Surrogate-model predictions for real and hypothetical materials (not first-principles results)

[ML-HSE06] C₂H₂AgN₃(001) (P1̄, triclinic), from the bulk band edges: ionization potential (IP) = 6.76 eV
[ML-HSE06] SrCo2O4 (Pnma), (100) surface, from the bulk band edges: ionization potential (IP) = 3.98 eV
[ML-r²SCAN] K₂LiSb₃O₉(111) (Pn3̄, cubic), from the bulk band edges: ionization potential (IP) = 6.36 eV
[ML-r²SCAN] La2PaVO8 (I41/amd), (001) surface, from the bulk band edges: ionization potential (IP) = 7.00 eV
[ML-r²SCAN] ordered Na₁.₅Li₁.₅MoN₃(001) (C2/m, monoclinic), from the bulk band edges: ionization potential (IP) = 3.46 eV
[ML-r²SCAN+rVV10] Tl₂Te₅(011) (P2₁2₁2₁, orthorhombic), from the bulk band edges: ionization potential (IP) = 4.75 eV
[ML-HSE06] Zr2N2Se (P-3m1), (01-11) surface, from the bulk band edges: ionization potential (IP) = 5.28 eV
[ML-HSE06] ordered KHgSb₀.₅As₀.₅(010) (Fmm2, orthorhombic), from the bulk band edges: ionization potential (IP) = 3.12 eV